Properties predicted by machine learning (not simulated directly)

When a cubic CuBr(110)/SiO2(100) [P41212] stack is calculated with ML-r2SCAN+rVV10 (remark: this method failed a lab check), the work of separation is 1.22 J/m².
We ran ML-r2SCAN+rVV10 with HSE06 band edges on ML TiS3 in contact with Ru(10-11) (remark: this method failed a lab check) and found that its electron barrier is 0.03 eV.
We ran ML-r2SCAN+rVV10 on Cr and S on each other's sites in ZnMn3Cr8S16 (R3m) (charge: 0) and found that its energy to exchange two nearby atoms is 6.79 eV.
When hexagonal Sr3Rh(CN)3 (No. 176) is calculated with ML-r2SCAN, the shear modulus is 22.3 GPa.
We ran ML-r2SCAN on LaPd5 deposited on c-BN(001) and found that its interface energy is 3.56 J/m².
We ran ML-r2SCAN on tetragonal Sr2Ag4MgIn3 (No. 115) and found that its plasma frequency is 5.04 eV.
When SrTiO3/AgTa0.75Sb0.25O3 on a (001) NdGaO3 substrate is calculated with an ML model of a dielectric-dependent hybrid+SOC (remark: this method failed a lab check), the hole barrier from the first layer into the second is -0.24 eV.
We ran ML-r2SCAN+rVV10 on ML PtS2 in contact with Mo(110) and found that its unrelaxed work of separation is 2.34 J/m².
When hexagonal KCu3Au2 (No. 191) is calculated with ML-r2SCAN, the estimated band gap is 0.00 eV.
We ran ML-r2SCAN+rVV10 on amorphous Zn50As26Sn24 oxide (remark: a learned potential made the glass) and found that its density is 5.55 g/cm³.
When triclinic KGaSb4 (No. 1) is calculated with ML-r2SCAN+rVV10, the mean electron mass is 0.28 electron masses.
When tetragonal Sc5Ta5ZnGaB4 (No. 140) is calculated with ML-r2SCAN, the plasma frequency is 2.50 eV.
When rhombohedral Mg2Cr3VS8 (No. 166) (temperature: 300 K) is calculated with ML-r2SCAN, the isotopically pure lattice thermal conductivity is 10.6 W/(m K).
We ran ML-r2SCAN on a (110)-oriented cubic ordered Ca0.5Sr0.5MoO3 surface (No. 225) and found that its surface energy is 1.43 J/m².
When Cr(110) bonded to MgWO4(−111) is calculated with ML-r2SCAN+rVV10 with HSE06 band edges, the electron barrier is 0.73 eV.
We ran ML-r2SCAN+rVV10 on CoAl(110) on ZnTiO3(0001) (ilmenite structure) (remark: this method failed a lab check) and found that its work of separation is 1.19 J/m².
We ran ML-r2SCAN+rVV10 on a (10-17)-oriented rhombohedral AgBiTeS surface (No. 160) and found that its surface energy is 0.46 J/m².
We ran ML-r2SCAN+rVV10 on Mg and La on each other's sites in La2MgZnS6 (P-1) (charge: 0) and found that its energy to exchange two nearby atoms is 1.66 eV.
When tetragonal Ag2MnSnS4 (No. 121) is calculated with ML-r2SCAN, the hole mass is 1.48 m_e.
We ran ML-r2SCAN on a learned potential's paths on Vac_Li migration in cubic trilithium vanadate (No. 218) (ion charge: 1, path: the easiest) and found that its migration barrier is 0.66 eV.
We ran ML-RPBE on the (010) surface of Rh7Ir4Pt (P-1) and found that its adsorption energy of OH by RPBE is 0.33 eV.
We ran ML-r2SCAN on a (010)-oriented orthorhombic Ac(WO3)Cl surface (No. 62) (from the bulk band edges) and found that its ionization potential is 4.45 eV.
We ran ML-r2SCAN+rVV10 on orthorhombic Ru5Rh7 (No. 65) and found that its estimated band gap is 0.00 eV.
We ran ML-r2SCAN on Nb in dilute solid solution in cubic elemental gallium (No. 227) and found that its heat of solution from its element is 0.17 eV.